Machine-learning estimates, not calculations

## 4H-SiC, Be-on-C substitution paired with Ge at a site normally held by Si at nearest-neighbour distance
ML-predicted HSE06 results
remark: shallow levels aren't counted
transition level above valence band (+1/0): 0.42 eV

## silicon, complex of a Pd_Si substitution and a cobalt atom at an interstitial site
surrogate HSE06 results
remark: shallow levels aren't counted
transition level below conduction band (+1/0): 0.66 eV

## monoclinic HfO2 in P21/c, Cu_i-F_i pair
ML-estimated HSE06 results
remark: shallow levels aren't counted
transition level for +2/+1 relative to the VBM: 0.99 eV

## α-Al2O3, interstitial F atom adjacent to As substituting for O
ML-predicted HSE06 results
remark: shallow levels aren't counted
+4/+2 level, VBM-referenced: 1.22 eV